Estimates, from a fitted model

# ML-estimated stiffness coefficient C12 [GPa]; ML-estimated Debye temperature θ_D [kelvins]
Na$_{1.8}$Ho$_{0.36}$Mo$_{5.64}$Se$_6$ = 27.5 214
CrIIr = 50 165
Cl$_2$CsRb = 7.9 165
GaTe$_{0.25}$S$_{0.75}$ = 29.7 232
Hf0.9Zr0.1N (Fm-3m) = 120 441
Mg$_{0.99}$Mn$_{0.01}$O$_2$H$_2$ (P$\bar{3}$m1) = 42.2 574
ErMn$_{10}$Sb$_2$ (I4/mmm) = 44.8 323
Al$_8$Se$_4$SrTe$_9$ = 14.6 202